ML estimates for known or invented materials (not first-principles results):

ML-r2SCAN+rVV10 shifted to the HSE06 gap predicts that Cd2Zn2TeS3 (space group C2) has a photon energy at which the direct absorption coefficient reaches 1 μm⁻¹ of 2.21 eV.